Approximate values from a learned model for known or invented materials (not calculations)

Formula & Symmetry & Theory & Remark & Result \\
\hline
amorphous Ta0.3Te0.42Se0.28 & - & ML-r2SCAN with HSE06's shift & a learned potential made the glass; this method failed a lab check & estimated Tauc bandgap E_g 1.44 eV \\
ordered W0.75Mo0.25Se2 & #160 & ML-r2SCAN and r2SCAN+rVV10 & - & static ε_r 12.4 \\